Estimates from a network trained on simulations for materials that may not exist.

* K4Y2InSn4Sb (space group Pm, monoclinic): ML-r2SCAN+rVV10 formation energy -0.6 eV per atom
* Mn3Fe3GeF17 (space group Pnc2): ML-DFT (r2SCAN) ε_s 8
* β-Ga1.5In0.5O3–β-Ga2O3 heterointerface, coherently strained to (−201)-oriented β-Ga2O3: an ML model of a dielectric-dependent hybrid + spin-orbit coupling (remark: this method failed a lab check) electron barrier from β-In0.5Ga1.5O3 into β-Ga2O3 0.2 eV
* MgBeSe4 (space group Pc, monoclinic): ML-r2SCAN+rVV10 bulk modulus B 48 GPa